These calculated values have been blurred a little, so none is exact

approximate HSE06 gives the Si_Al-V_Al complex in alpha-Al2O3 in R-3c (remark: Si_Al–v_Al can rearrange into a lower defect; v_Al can rearrange into a lower defect) a binding energy (positive if they attract) (Si_Al(+1) + v_Al(-2) → Si_Al–v_Al(-1)) of 0.98 eV.
approximate HSE06 gives O in place of one S atom beside C at a S site in bulk 2H-WS2 (remark: C_S–O_S(-1) has its parts in two layers) a -1/-2 charge-state transition energy above the VBM of 1.14 eV.
approximate HSE06 gives Ca on La's site next to Sr on La's site in rhombohedral LaAlO3 an energy of the 0/-1 transition above the valence band top of -0.2 eV.
approximate HSE06 gives a complex of arsenic replacing a silicon atom and a selenium atom occupying a silicon site in Si-I a +1/0 level, VBM-referenced of 1.01 eV.
approximate HSE06 gives the nearest-neighbour configuration of F substituting for O and substitutional F on the O site in bixbyite Sc2O3 a binding energy for all-neutral constituents of 0.14 eV.
approximate HSE06 gives the S_N-Ti_Al complex in wurtzite AlN a defect-pair binding energy for S_N(+1) + Ti_Al(-1) → S_N–Ti_Al(0) of 1.35 eV.
approximate HSE06 predicts that the 1NN complex of Al on the Zn sublattice with the Al-on-Zn substitution in crystalline InGaZnO4, with Ga and Zn ordered in rows has a complex binding energy with E_F at the valence band's top of -0.51 eV.
approximate HSE06 gives substitutional zinc on the copper sublattice beside zinc on the copper site in cuprite (Cu2O) a position of the +1/0 level above the VBM of 1.01 eV.
approximate HSE06 gives phosphorus substituting for silicon paired with the silicon vacancy in hafnon (HfSiO4) (remark: P_Si–v_Si(-5) has rearranged away from the named sites; P_Si–v_Si(-5) may not be converged; P_Si–v_Si can rearrange into a lower defect; some electrons of P_Si(-5) may be the host's own; P_Si(-5) may not be converged; v_Si(-4) may not be converged; v_Si can rearrange into a lower defect) a Fermi-level-dependent binding energy at the conduction band's bottom of -2.81 eV.
approximate HSE06 gives fluorine in place of one oxygen atom paired with a fluorine atom occupying an oxygen site in cubic Y2O3 in Ia-3 a binding energy (positive if they attract) (F_O(-1) + F_O(0) → F_O–F_O(-1)) of 0.36 eV.
approximate HSE06 predicts that Mg on Si's site next to P on Si's site in beta-Si3N4 in P63/m has a position of the 0/-1 level above the VBM of 0.95 eV.
approximate HSE06 predicts that In on Ge's site next to S on Ge's site in diamond-cubic Ge has a neutral binding energy of 1.75 eV.